Estimates for ideal, clean interfaces

We ran ML-r2SCAN+rVV10 on the orthorhombic V3B4(001)/hexagonal Cr2AlC(10-10) interface and found that its work of separation W_sep is 3.7 J m-2. We ran ML-r2SCAN+rVV10 on the delafossite PtCoO2(0001)/orthorhombic Zr3AlN(001) interface and found that its work of separation W_sep is 6.2 J m-2. When the cubic MgPd(110)/hexagonal Hf5Al3N(10-10) interface is calculated with ML-r2SCAN+rVV10, the work of separation W_sep is 3.2 J m-2. We ran ML-r2SCAN+rVV10 on Y(0001) bonded to CuAl2-structured Ta2Si(112) (remark: this method has passed no lab check, and failed one on pairs that react) and found that its work of separation W_sep is 3.2 J m-2. When the tetragonal Ti5Se4(100)/body-centered cubic Li(110) interface is calculated with ML-r2SCAN+rVV10, the work of separation W_sep is 1.1 J m-2. When Os(0001) on La-ended La2SiO5(010) (X1 oxyorthosilicate structure) is calculated with ML-r2SCAN+rVV10 (remark: this method failed a lab check: a work of adhesion's change between two substrates), the work of separation W_sep is 1.1 J m-2. When the B2 YbIn(111)/trigonal La2O3(0001) interface is calculated with ML-r2SCAN+rVV10 (remark: this method failed a lab check: work of separation), the work of separation W_sep is 0.9 J m-2. When I4/mmm NbPd3(001) on P63/mmc Ti(10-11) is calculated with ML-r2SCAN+rVV10, the work of separation W_sep is 5 J m-2. We ran ML-r2SCAN+rVV10 on the cubic GaP(110)/trigonal CaI2(0001) interface and found that its work of separation W_sep is 0.2 J m-2. We ran ML-r2SCAN+rVV10 on NiAl(110) bonded to tugarinovite-structured MoO2(−101) (remark: this method has passed no lab check, and failed one on pairs that react) and found that its work of separation W_sep is 1.8 J m-2. We ran ML-r2SCAN+rVV10 on P63/m Nb3S4(10-10) on Fm-3m Al(110) and found that its work of separation W_sep is 1.6 J m-2. When P-6m2 TaN(10-10) on I4/mcm Ta2B(001) is calculated with ML-r2SCAN+rVV10, the work of separation W_sep is 4.2 J m-2. We ran ML-r2SCAN+rVV10 on Pnma IrGe(011) on P63/mmc Er(10-10) and found that its work of separation W_sep is 4.2 J m-2. When the rhombohedral Sr2NBr(10-14)/cubic BAs(110) interface is calculated with ML-r2SCAN+rVV10, the work of separation W_sep is 0.5 J m-2. When Fe(110) bonded to ζ-Fe2N-structured W2C(101) is calculated with ML-r2SCAN+rVV10 (remark: this method has passed no lab check, and failed one on pairs that react), the work of separation W_sep is 4.7 J m-2. We ran ML-r2SCAN+rVV10 on the cubic NbC(100)/cubic Mo3Ga(100) interface and found that its work of separation W_sep is 2.9 J m-2. When Pb(001) bonded to Ta-terminated TaN(0001) (tungsten carbide type) is calculated with ML-r2SCAN+rVV10 (remark: this method has passed no lab check, and failed one on pairs that react), the work of separation W_sep is 2.7 J m-2. When the rhombohedral PdCoO2(0001)/chalcopyrite AgAlTe2(110) interface is calculated with ML-r2SCAN+rVV10 (remark: this method failed a lab check: work of separation), the work of separation W_sep is 2.5 J m-2. We ran ML-r2SCAN+rVV10 on the CsCl-type ErMg(111)/orthorhombic CaAg(010) interface and found that its work of separation W_sep is 1.5 J m-2. We ran ML-r2SCAN+rVV10 on the tetragonal CoPt(101)/orthorhombic BaZnOS(011) interface (remark: this method failed a lab check: work of separation) and found that its work of separation W_sep is 1.3 J m-2. We ran ML-r2SCAN+rVV10 on the tetragonal CdZnTe2(100) [zincblende (110)]/cubic GaN(111)B interface and found that its work of separation W_sep is 1 J m-2. We ran ML-r2SCAN+rVV10 on the hexagonal PdTe(10-10)/rhombohedral Sb2Te3(0001) interface (remark: this method failed a lab check: work of separation) and found that its work of separation W_sep is 0.3 J m-2. When the hexagonal Pt2Si3(0001)/cubic ZrMo2(111) interface is calculated with ML-r2SCAN+rVV10, the work of separation W_sep is 4.4 J m-2. When P4/mmm NbRu(111) on I4/mmm ZrH2(101) is calculated with ML-r2SCAN+rVV10, the work of separation W_sep is 3.2 J m-2. We ran ML-r2SCAN+rVV10 on Be(0001) on C(111) (diamond structure) (remark: this method failed its lab check) and found that its work of separation W_sep is 0.9 J m-2. We ran ML-r2SCAN+rVV10 on the NaCl-type TbN(100)/chalcopyrite-type ZnSnSb2(110) interface and found that its work of separation W_sep is 0.8 J m-2. When the orthorhombic TlAgTe(001)/trigonal CaMg2Sb2(10-11) interface is calculated with ML-r2SCAN+rVV10, the work of separation W_sep is 0.7 J m-2. When the δ-TaNi3(010)/cubic Ti2C(110) interface is calculated with ML-r2SCAN+rVV10, the work of separation W_sep is 4.9 J m-2. We ran ML-r2SCAN+rVV10 on P-3m1 Ni2In3(01-11) on P63/mcm Y5Ge3(10-10) and found that its work of separation W_sep is 2.1 J m-2. We ran ML-r2SCAN+rVV10 on P21/m ZrSe3(001) on R3c LiTaO3(11-20) and found that its work of separation W_sep is 0.3 J m-2. When the tetragonal ZnF2(101)/palmierite-type Sr3V2O8(0001) interface is calculated with ML-r2SCAN+rVV10, the work of separation W_sep is 0.9 J m-2. We ran ML-r2SCAN+rVV10 on the cubic LaSe(100)/hexagonal WB2(0001) interface and found that its work of separation W_sep is 2.3 J m-2.